Neural-network predictions for real and hypothetical materials (not calculations).

Calculations on amorphous SiO2/HfO2 with an oxide layer of 50% Nd and 50% P with ML-r2SCAN (remark: a learned potential made the glass; this method failed a lab check; the HfO2 is largely crystalline) yield a threshold shift of -0.439 V.
Calculations on orthorhombic La1 V1 (Cmcm) with ML-r2SCAN yield a plasma frequency of 2.45 eV.
With ML-PBEsol, we obtain for the (10-10) facet of hexagonal Al1 C3 W4 (P6_3/mmc) a surface energy of 2.54 J/m².
With ML-r2SCAN+rVV10, we obtain for the (001) surface of Cu3In2Al3P2S6 (P-4m2) an ionization energy of 5.21 eV.
With ML-r2SCAN, we obtain for amorphous Nb65Si35 (remark: a learned potential made the glass) a formation energy of -0.39 eV/atom.
With ML-r2SCAN+rVV10, we obtain for monoclinic Ag1 Bi1 Ca2 Te4 (P2/m) a predicted band gap of 0.96 eV.
Calculations on the (10-10) facet of hexagonal Ga3 Hf2 Ru1 (P6_3/mmc) with ML-r2SCAN yield a surface energy of 1.60 J/m².
Calculations on the (20-25) surface of CuV4Cs8 (R3) with ML-r2SCAN yield an adsorption energy of O by r2SCAN of -1.68 eV.
Calculations on single-layer HfSe2/Ir(100) with ML-r2SCAN+rVV10 yield a unrelaxed work of separation of 1.54 J/m².
With ML-r2SCAN+rVV10 with HSE06 band edges, we obtain for cubic NbRuSb(110) grown on cubic Ge(110), coincidence cell 2 a valence offset (film less substrate) of -0.48 eV.
Calculations on orthorhombic Ce1 Na1 O7 P2 (Pnma) with ML-r2SCAN+U yield a bulk modulus of 68 GPa.
With ML-r2SCAN with HSE06 band edges, we obtain for interstitial Mo in KBaYSi2O7 (P21/c) (in the growth that favours it most) (remark: further charges may be stable) a formation energy with Fermi level in mid gap of 3.33 eV.